Machine-learning estimates, not calculations

α-quartz germania (P3121), Sn incorporated on the Ge sublattice neighboring Na in an interstitial position (Sn_Ge–Na_i); ML-HSE06; binding energy (positive if they attract) (Sn_Ge(0) + Na_i(+1) → Sn_Ge–Na_i(+1)) 0.09 eV
HfZrO4 (Pc), Y on Hf's site next to a vacancy of Zr, an ordered alloy; ML-predicted HSE06 (remark: shallow levels aren't counted); transition level above valence band (+1/0) 0.74 eV
alpha-aluminum oxide (R-3c), vacancy on the Al sublattice neighboring K in an interstitial position (V_Al–K_i); ML-HSE06; binding energy (positive if they attract) (v_Al(-2) + K_i(+1) → v_Al–K_i(-1)) 2.63 eV
stannous oxide (SnO) (P4/nmm), vacancy-assisted diffusion of substitutional Br on O sites, tetragonal, singly positive; ML-estimated r²SCAN; migration barrier 2.07 eV
silicon-I, substitutional Ag impurity neighboring N in an interstitial position (Ag_Si–N_i); ML-estimated HSE06; binding energy (positive if they attract) (Ag_Si(-1) + N_i(0) → Ag_Si–N_i(-1)) 1.47 eV
quartz (silicon dioxide) (P3221), Ba incorporated on the Si sublattice neighboring Zn incorporated on the Si sublattice (Ba_Si–Zn_Si); surrogate HSE06; binding energy (positive if they attract) (Ba_Si(-1) + Zn_Si(-2) → Ba_Si–Zn_Si(-3)) -0.5 eV
B1 magnesia, Ba incorporated on the Mg sublattice neighboring Cu in an interstitial position (Ba_Mg–Cu_i); surrogate HSE06 (remark: shallow levels aren't counted); transition level above valence band (+2/+1) 2.38 eV
zinc-blende ZnSe (F-43m), Al on Zn's site next to I on Se's site; ML-predicted HSE06; binding energy (positive if they attract) (Fermi level at the valence band's top) -0.47 eV
monoclinic hafnia, Fe incorporated on the Hf sublattice neighboring Ni incorporated on the Hf sublattice (Fe_Hf–Ni_Hf); surrogate HSE06; binding energy (positive if they attract) (Fe_Hf(-2) + Ni_Hf(-3) → Fe_Hf–Ni_Hf(-5)) -0.88 eV
indium(III) phosphide (InP) (F-43m), diffusion of interstitial Al, zinc-blende, triply positive; ML-predicted r²SCAN; migration barrier 1.43 eV
rhombohedral LaAlO3 (R-3c), interstitial Cr next to interstitial Na; estimated HSE06 (remark: shallow levels aren't counted); transition level above valence band (+3/+2) 2.56 eV
4H-silicon carbide, B incorporated on the Si sublattice neighboring Br incorporated on the C sublattice (B_Si–Br_C); ML-estimated HSE06; binding energy (positive if they attract) (B_Si(-1) + Br_C(+2) → B_Si–Br_C(+1)) 2.42 eV
GaSb (F-43m), Si migration by the interstitial mechanism, zinc-blende, charge 0; ML-estimated HSE06; migration barrier 0.59 eV
m-zirconium dioxide, Y incorporated on the Zr sublattice neighboring Cu in an interstitial position (Y_Zr–Cu_i); ML-predicted HSE06; binding energy (positive if they attract) (Y_Zr(-1) + Cu_i(+1) → Y_Zr–Cu_i(0)) 0.33 eV
scandia (Sc2O3) (Ia-3), vacancy-assisted diffusion of substitutional Se on O sites, bixbyite, doubly positive; ML-predicted r²SCAN; migration barrier 2.5 eV
rutile SnO2 (P42/mnm), Hf on Sn's site next to interstitial H; estimated HSE06; binding energy (positive if they attract) (Hf_Sn(0) + H_i(+1) → Hf_Sn–H_i(+1)) 0.15 eV
ZB gallium(III) arsenide, Mn incorporated on the Ga sublattice neighboring Ta incorporated on the Ga sublattice (Mn_Ga–Ta_Ga); estimated HSE06 (remark: shallow levels aren't counted); transition level above valence band (0/-1) 1.27 eV
disilicon dinitride oxide (Si2N2O) (Cmc21), diffusion of interstitial Ag, orthorhombic, singly negative; estimated r²SCAN; migration barrier 0.57 eV
beta-gallium(III) oxide (C2/m), Re incorporated on the Ga sublattice neighboring a Ga self-interstitial (Re_Ga–Ga_i); surrogate HSE06; binding energy (positive if they attract) (Re_Ga(0) + Ga_i(+1) → Re_Ga–Ga_i(+1)) 1.02 eV
AlAs (F-43m), Si migration by the vacancy mechanism, zinc-blende, on As's site, paired with a vacancy of As, charge -1; ML-predicted HSE06; migration barrier 2.99 eV
CuAu-I ordered InGaAs2, As self-interstitial neighboring Cr in an interstitial position (As_i–Cr_i), an ordered alloy; ML-HSE06; binding energy (positive if they attract) (between neutral defects) 0.54 eV
Cu2O (Pn-3m), Au migration by the interstitial mechanism, cuprite, charge -1; surrogate r²SCAN; migration barrier 0.52 eV
tetragonal SrTiO3 (I4/mcm), Ca on Sr's site next to In on Ti's site; ML-predicted HSE06; binding energy (positive if they attract) (Fermi level at mid-gap) -0.14 eV
wurtzite aluminum nitride (P63mc), Ca incorporated on the Al sublattice neighboring O in an interstitial position (Ca_Al–O_i); estimated HSE06 (remark: shallow levels aren't counted); transition level below conduction band (-1/-3) 1.96 eV